* AlGaN2(0001)/HfSi interface: ML-r2SCAN with HSE06 band edges (remark: this method failed a lab check) Schottky barrier height for electrons 1.4 eV
* WGe2 on GaN(0001): ML-r2SCAN with HSE06 band edges (remark: this method failed a lab check) Schottky barrier height for electrons 1.2 eV
* N-terminated diamond(100)/IrO2 interface: ML-r2SCAN with HSE06 band edges (remark: this method failed a lab check) Schottky barrier height for electrons 3.5 eV
* Si(110)/PtGa2 interface, with interfacial F: ML-r2SCAN with HSE06 band edges (remark: this method failed a lab check) Schottky barrier height for electrons 0.6 eV
* Ga2AsSb(110)/ZrTe3 interface: ML-r2SCAN with HSE06 band edges (remark: this method failed a lab check) Schottky barrier height for electrons 0.3 eV
* InAlP2(110)/GdSi2 interface: ML-r2SCAN with HSE06 band edges (remark: this method failed a lab check; 4f levels left out) Schottky barrier height for electrons 1.1 eV
* AlGaAs2(001)/ZrCu5 interface: ML-r2SCAN with HSE06 band edges (remark: this method failed a lab check) Schottky barrier height for electrons 0.8 eV
* Pt3Si on ZnSe(001): ML-r2SCAN with HSE06 band edges (remark: this method failed a lab check) Schottky barrier height for electrons 1.2 eV
* Ni2Ga3 on 4H-SiC(000-1): ML-r2SCAN with HSE06 band edges (remark: this method failed a lab check) Schottky barrier height for electrons 1.5 eV
* AlGaAs2(001)/PdTe2 interface: ML-r2SCAN with HSE06 band edges (remark: this method failed a lab check) Schottky barrier height for electrons 1.1 eV
* SiGe(100)/YIr interface: ML-r2SCAN with HSE06 band edges (remark: this method failed a lab check) Schottky barrier height for electrons 0.4 eV
* Si(100)/ZrNi2Ga interface, with interfacial Al: ML-r2SCAN with HSE06 band edges (remark: this method failed a lab check) Schottky barrier height for electrons 0.4 eV
* Ge(110)/Zr2Ni interface: ML-r2SCAN with HSE06 band edges (remark: this method failed a lab check) Schottky barrier height for electrons 0.6 eV
* Ge(110)/NbZn3 interface: ML-r2SCAN with HSE06 band edges (remark: this method failed a lab check) Schottky barrier height for electrons 0.5 eV
* β-Ga2O3(001)/ScAu interface: ML-r2SCAN with HSE06 band edges (remark: this method failed a lab check) Schottky barrier height for electrons -0.1 eV
* InAlAs2(001)/Ta5Sb4 interface: ML-r2SCAN with HSE06 band edges (remark: this method failed a lab check) Schottky barrier height for electrons 0.6 eV
* AlAs(001)/GdSi2 interface: ML-r2SCAN with HSE06 band edges (remark: this method failed a lab check; 4f levels left out) Schottky barrier height for electrons 0.8 eV
* AlN(10-10)/TiB interface: ML-r2SCAN with HSE06 band edges (remark: this method failed a lab check) Schottky barrier height for electrons 2.4 eV
* AlN(000-1)/AuCu3 interface: ML-r2SCAN with HSE06 band edges (remark: this method failed a lab check) Schottky barrier height for electrons 3.9 eV
* TiAl3 on GaP(001): ML-r2SCAN with HSE06 band edges (remark: this method failed a lab check) Schottky barrier height for electrons 1.0 eV
* diamond(111)/TiAl2 interface: ML-r2SCAN with HSE06 band edges (remark: this method failed a lab check) Schottky barrier height for electrons 4.1 eV
* β-Ga2O3(001)/ReO3 interface: ML-r2SCAN with HSE06 band edges (remark: this method failed a lab check) Schottky barrier height for electrons 1.6 eV
* Si(100)/La2Ni3 interface, with interfacial Sr: ML-r2SCAN with HSE06 band edges (remark: this method failed a lab check) Schottky barrier height for electrons 0.3 eV
* SiGe(110)/MgPd interface: ML-r2SCAN with HSE06 band edges (remark: this method failed a lab check) Schottky barrier height for electrons 0.7 eV
* Ge(110)/NbCr2 interface: ML-r2SCAN with HSE06 band edges (remark: this method failed a lab check) Schottky barrier height for electrons 0.5 eV
* c-BN(001)/HfN interface: ML-r2SCAN with HSE06 band edges (remark: this method failed a lab check) Schottky barrier height for electrons 3.5 eV
* Ge(110)/NbRh interface: ML-r2SCAN with HSE06 band edges (remark: this method failed a lab check) Schottky barrier height for electrons 0.6 eV
* Ge(110)/CoSn2 interface: ML-r2SCAN with HSE06 band edges (remark: this method failed a lab check) Schottky barrier height for electrons 0.6 eV
* diamond(111)/YB2 interface: ML-r2SCAN with HSE06 band edges (remark: this method failed a lab check) Schottky barrier height for electrons 4.2 eV
* AlGaN2(0001)/VCoSi interface: ML-r2SCAN with HSE06 band edges (remark: this method failed a lab check) Schottky barrier height for electrons 1.3 eV
* PdSb on CdS(0001): ML-r2SCAN with HSE06 band edges (remark: this method failed a lab check) Schottky barrier height for electrons 0.4 eV
* Hf on AlN(10-10): ML-r2SCAN with HSE06 band edges (remark: this method failed a lab check) Schottky barrier height for electrons 2.5 eV